Surrogate-model predictions

At the ML-predicted r²SCAN+rVV10 level, ZnWO₄(010) (wolframite structure) covered by Ce(111) (remark: this method failed a lab check: a work of adhesion's change between two substrates) shows a work of separation of 2 J/m². According to ML-predicted r²SCAN+rVV10, orthorhombic Pt₃Ge₂(101) with a tetragonal MnAl(201) overlayer has a work of separation of 3.1 J/m². According to ML-predicted r²SCAN+rVV10, cubic PbTe(111) with a hexagonal ZnS(0001)A [4H polytype] overlayer has a work of separation of 0.4 J/m². According to ML-predicted r²SCAN+rVV10, cubic BP(110) with an orthorhombic BaCl₂(100) overlayer has a work of separation of 0.7 J/m². According to ML-predicted r²SCAN+rVV10, cubic La₂O₃(110) with a trigonal Si₃N₄(101̄0) overlayer has a work of separation of 2.6 J/m². According to ML-predicted r²SCAN+rVV10, cubic AlAs(110) with a hexagonal WSe₂(0001) overlayer has a work of separation of 0.3 J/m². At the ML-predicted r²SCAN+rVV10 level, Fd-3m PrPt2(110) on I4/mcm TlInSe2(110) (remark: this method failed a lab check: work of separation) shows a work of separation of 1.6 J/m². At the ML-predicted r²SCAN+rVV10 level, cubic BaSnO₃(110) with a cubic TbHg(110) overlayer (remark: this method failed a lab check: work of separation) shows a work of separation of 2.6 J/m². According to ML-predicted r²SCAN+rVV10, P-421c Pd4Se(100) on Im-3m V(110) has a work of separation of 4.9 J/m². According to ML-predicted r²SCAN+rVV10, I-42d MgGeAs2(001) on Pm-3m BaSnO3(100) has a work of separation of 1.7 J/m². At the ML-predicted r²SCAN+rVV10 level, Fm-3m Cu(110) on I4/mmm TiAl3(001) shows a work of separation of 3.3 J/m². According to ML-predicted r²SCAN+rVV10, K-terminated KMgF₃(001) (cubic perovskite structure) covered by Ba(110) (remark: this method failed a lab check: a work of adhesion's change between two substrates) has a work of separation of 0.3 J/m². At the ML-predicted r²SCAN+rVV10 level, hexagonal WC(112̄0) with a monoclinic TiO(001) overlayer shows a work of separation of 3.2 J/m². According to ML-predicted r²SCAN+rVV10, P63/mmc Ta4AlC3(0001) on Fd-3m ZrMo2(110) has a work of separation of 4.5 J/m². According to ML-predicted r²SCAN+rVV10, TiO2-terminated SrTiO₃(001) (cubic perovskite structure) covered by Ti(0001) (remark: this method failed a lab check: a work of adhesion's change between two substrates) has a work of separation of 3.3 J/m². According to ML-predicted r²SCAN+rVV10, P63/mmc Ta2GaC(0001) on R-3m GaGeTe(0001) (remark: this method failed a lab check: work of separation) has a work of separation of 1.3 J/m².